## Ru3GaTi (space group Pm-3m), Ru and Ga on each other's sites, charge: 0
ML-r2SCAN results
antisite pair formation energy (nearby sites): 1.0 eV

## ZrNb2Mo (space group Immm), one zirconium and one molybdenum atom with their lattice sites swapped, charge: 0
ML-r2SCAN results
antisite pair formation energy (nearby sites): 0.3 eV

## Rh3O5(OH) (space group Pmn21), Rh and H on each other's sites, charge: 0
ML-r2SCAN results
antisite pair formation energy (nearby sites): 1.3 eV

## Al8SbAs7 (space group F-43m), one arsenic and one antimony atom with their lattice sites swapped, charge: 0
ML-r²SCAN+rVV10 results
antisite pair formation energy (nearby sites): -0.3 eV

## CaBe4Se5 (space group R3m), Be and Ca on each other's sites, charge: 0
ML-r²SCAN+rVV10 results
antisite pair formation energy (nearby sites): -0.4 eV

## Ni6GaB2 (space group Immm), one gallium and one boron atom with their lattice sites swapped, charge: 0
ML-r2SCAN results
antisite pair formation energy (nearby sites): 1.6 eV

## LaCoIn (space group C2/m), one lanthanum and one cobalt atom with their lattice sites swapped, charge: 0
ML-r2SCAN results
antisite pair formation energy (nearby sites): 2.5 eV

## GeSiTe3 (space group P-3), one silicon and one tellurium atom with their lattice sites swapped, charge: 0
ML-r²SCAN+rVV10 results
antisite pair formation energy (nearby sites): 2.2 eV